Approximate values from a learned model (not simulated directly)

When the (011) facet of AgScBaSe3 in Cmcm is calculated with ML-r²SCAN+rVV10, the predicted forbidden gap width at the crystal surface is 1.02 eV.